Learned estimates of DFT results (not simulated directly).

When Ba3Ir8Pt7(131) (Cmmm, no. 65) is calculated with ML-DFT-r2SCAN, the work function is 3.88 eV.
We ran ML-r2SCAN+rVV10 on AsNi3Se(010) (Pmc2_1, no. 26) and found that its work function is 5.01 eV.